Rough figures, taken from calculations and perturbed at random

approximate HSE06 predicts that the Mg<sub>Si</sub>–P<sub>Si</sub> center in beta-trisilicon tetranitride has a pair binding energy (Mg<sub>Si</sub>′ + P<sub>Si</sub><sup>•</sup> ⇌ (Mg<sub>Si</sub>-P<sub>Si</sub>)<sup>×</sup>, positive = bound) of 0.98 eV. approximate HSE06 predicts that the S<sub>O</sub>–Sr<sub>Hf</sub> center in monoclinic hafnium dioxide has a pair binding energy (S<sub>O</sub><sup>••</sup> + Sr<sub>Hf</sub>′′ ⇌ (S<sub>O</sub>-Sr<sub>Hf</sub>)<sup>×</sup>, positive = bound) of 1.46 eV. approximate HSE06 predicts that the Si<sub>Al</sub>–V<sub>O</sub> center in theta-aluminium oxide has a pair binding energy (Si<sub>Al</sub><sup>•</sup> + V<sub>O</sub><sup>×</sup> ⇌ (Si<sub>Al</sub>-V<sub>O</sub>)<sup>•</sup>, positive = bound) of 0.1 eV. approximate HSE06 gives Mg on Si's site next to Mg on Si's site in 4H-SiC (P63mc) (remark: Mg_Si–Mg_Si can rearrange into a lower defect) a pair binding energy (neutral pair from neutral constituents, positive = bound) of 0.4 eV. approximate HSE06 predicts that the Mg<sub>Ga</sub>–Zn<sub>Ga</sub> center in zinc-blende gallium(III) phosphide has a pair binding energy (p-type limit, E<sub>F</sub> = E<sub>v</sub>, positive = bound) of 0.22 eV. approximate HSE06 predicts that the Al<sub>Zr</sub>–V<sub>O</sub> center in ordered Hf<sub>0.5</sub>Zr<sub>0.5</sub>O<sub>2</sub> (Pc) (compositionally ordered alloy) (remark: the host may rearrange around Al_Zr(+1)) has a pair binding energy (Fermi level at the host's own trapped hole's level, positive = bound) of 0.92 eV. approximate HSE06 gives Zr on Y's site next to a vacancy of Y in cubic Y2O3 (Ia-3) (remark: the host may rearrange around Zr_Y–v_Y(+1)) a pair binding energy (Zr<sub>Y</sub><sup>•</sup> + V<sub>Y</sub><sup>×</sup> ⇌ (Zr<sub>Y</sub>-V<sub>Y</sub>)<sup>•</sup>, positive = bound) of 0.24 eV. approximate HSE06 gives the In<sub>Ga</sub>–N<sub>i</sub> center in wurtzite gallium(III) nitride (P6<sub>3</sub>mc) a pair binding energy (In<sub>Ga</sub><sup>×</sup> + N<sub>i</sub><sup>•</sup> ⇌ (In<sub>Ga</sub>-N<sub>i</sub>)<sup>•</sup>, positive = bound) of -0.26 eV. approximate HSE06 predicts that the Zn<sub>Sn</sub>–Zn<sub>Sn</sub> center in tetragonal rutile stannic oxide (remark: Zn_Sn–Zn_Sn(-4) may not be converged) has a pair binding energy (n-type limit, E<sub>F</sub> = E<sub>c</sub>, positive = bound) of -1.72 eV. approximate HSE06 gives Al on Zn's site next to a vacancy of Zn in zinc-blende ZnSe (F-43m) a pair binding energy (Al<sub>Zn</sub><sup>•</sup> + V<sub>Zn</sub>′′ ⇌ (Al<sub>Zn</sub>-V<sub>Zn</sub>)′, positive = bound) of 1.11 eV. approximate HSE06 gives the Ca<sub>Ga</sub>–In<sub>Ga</sub> center in beta-gallia a pair binding energy (Ca<sub>Ga</sub><sup>•</sup> + In<sub>Ga</sub><sup>×</sup> ⇌ (Ca<sub>Ga</sub>-In<sub>Ga</sub>)<sup>•</sup>, positive = bound) of 0.39 eV. approximate HSE06 gives Mg on In's site next to Sn on In's site in bixbyite In2O3 (Ia-3) a pair binding energy (neutral pair from neutral constituents, positive = bound) of 1.78 eV.